All values below are estimates from a machine-learned model of what the named method would give, not calculations or measurements. Some random noise has been added.

For an interface holding C at an areal density of 4.7 nm^-2 between Ni(001) and SiC(110) (zinc blende type) (remark: not checked against measurements), we find the ML-predicted r2SCAN work of separation (relaxed, with the impurity staying on whichever surface gives the lower energy) to be about 3.0 J m-2.
Question: For Mo on Hf's site next to interstitial Sc in HfO2 (Pca21), what is the pair binding energy (neutral pair from neutral constituents, isolated defects minus complex) in ML-predicted HSE06? Answer: about 4.92 eV.
At the ML-predicted HSE06 level, the pairing energy (energy cost of separating the pair) for neutral pair from neutral constituents for a cobalt–copper defect pair (Co_Si–Cu_i) in zinc-blende Si0.5Ge0.5 (F-43m, no. 216, ordered mixed crystal) is about 1.3 eV.
Checked the ML-predicted r2SCAN dopant segregation energy (best interface site relative to the semiconductor interior, negative if the interface is preferred) for an interface between TaSi2 and Ge(110) containing an interstitial O atom (remark: an idealized interface) and got -2.0 eV.
Next is the RuAl(110)/tungsten carbide-type MoC(10-10) junction incorporating Ti at a dose of 2.7e14 cm^-2 (remark: this method has passed no lab check, and failed one on pairs that react), where ML-predicted r²SCAN+rVV10 puts the work of separation (relaxed separated slabs minus the joined interface, per unit area, with the impurity on its preferred side) at 3.45 J m-2.
With exchange and correlation described by ML-predicted r2SCAN, the interfacial segregation energy for interstitial Hf at the interface between amorphous Lu2O3 and Ge(001) (remark: an idealized interface; a learned potential made the glass) is -6.0 eV.
For Mo in an interstitial position adjacent to vanadium in an interstitial position in Si-I, the binding energy (positive if they attract) (between neutral defects) expected from ML-predicted HSE06 is 0.8 eV.
ML-predicted r2SCAN interfacial work of separation (both surfaces relaxed, impurity retained by the one that binds it more strongly) for Ni(111) on scheelite-type SrMoO4(001) with 9.5e14 atoms/cm² of H between them (remark: not checked against measurements): 0.1 J m-2.
Entry for the S_i defect held at a vacancy decorated with four Mg on adjacent substitutional sites in diamond-cubic Ge (Fd-3m) (remark: all defects neutral): ML-predicted HSE06 binding energy of the added interstitial = about 5.28 eV.
When a single Ta interstitial placed at the amorphous Ta0.7La0.3O2.2-on-Si(001) interface (remark: an idealized interface; a learned potential made the glass) is treated with ML-predicted r2SCAN, the segregation energy (final minus initial energy as the dopant leaves the semiconductor interior for the best interface site) is about -0.09 eV.
Question: For the HfMo2 (relaxed from COD 1522747)/SiGe(001) heterointerface hosting interstitial S (remark: an idealized interface), what is the interface segregation energy in ML-predicted r2SCAN? Answer: -3.52 eV.
When Ba on B's site next to interstitial Mn in h-BN (P63/mmc) is treated with ML-predicted HSE06, the pairing energy for neutral defects (energy cost of separating the pair) is 5.85 eV.
For the binding energy E_b (neutral defects, energy released on pairing) of a Znᵢ-Crᵢ pair in C-type scandia, ML-predicted HSE06 yields about 0.4 eV.
Density functional theory with ML-predicted HSE06 puts the interstitial trapping energy for one H atom in an interstitial position trapped by the vacancy-dopant cluster Mg3V in diamond-cubic Ge (Fd-3m) (remark: all defects neutral) at 2.4 eV.
With exchange and correlation described by ML-predicted HSE06, the binding energy (positive if they attract) (between neutral defects) for the Bi-C pair (Bi_O–C_O) in rutile titanium(IV) oxide is 2.03 eV.
Q: What is the ML-predicted HSE06 interstitial binding energy (relative to the existing neutral cluster and a distant neutral interstitial, positive if bound) for an interstitial Ag atom held at the SeV cluster in diamond-cubic Ge (Fd-3m)? A: about 3.4 eV.
